Rough figures, taken from calculations and perturbed at random

* 4H-SiC (space group P63mc), interstitial C: approximate HSE06 ε(0/−) − E$_{v}$ 2.4 eV
* monoclinic hafnium dioxide, In$_{\mathrm{Hf}}$ defect: approximate HSE06 ε(0/−) − E$_{v}$ 0.52 eV
* aluminum nitride, Li$_{\mathrm{Al}}$–Li$_{\mathrm{Al}}$ pair: approximate HSE06 (remark: the host may rearrange around Li_Al–Li_Al(0); Li_Al–Li_Al can rearrange into a lower defect) ε(0/−) − E$_{v}$ 1.35 eV
* α-aluminium oxide, Hf$_{\mathrm{Al}}$–C$_{\mathrm{Al}}$ pair: approximate HSE06 (remark: C_Al–Hf_Al(-3) has rearranged away from the named sites; the host may rearrange around C_Al–Hf_Al(-3); C_Al–Hf_Al(-4) can rearrange into a lower defect; C_Al–Hf_Al(-4) has rearranged away from the named sites; the host may rearrange around C_Al–Hf_Al(-4); C_Al–Hf_Al(-4) may not be converged) ε(3−/4−) − E$_{v}$ 6 eV
* monoclinic gallia, H$_{\mathrm{i}}$–V$_{\mathrm{Ga}}$ pair: approximate HSE06 (remark: the host may rearrange around v_Ga–H_i(+1); v_Ga–H_i can rearrange into a lower defect) ε(+/−) − E$_{v}$ 1.77 eV